ML-HSE predicts that RbLi(NO₃)₂ in P2₁2₁2₁ has a high-frequency dielectric constant of 2.10.
ML-r2SCAN and r2SCAN+rVV10 gives TlYS₂ in R3̄m a high-frequency dielectric constant of 6.62.
ML-HSE predicts that CsCu₂PS₄ in Pmn2₁ has a high-frequency dielectric constant of 4.94.
ML-r²SCAN gives SrMg₂O₃ in Immm an optical dielectric constant calculated with r2SCAN of 3.26.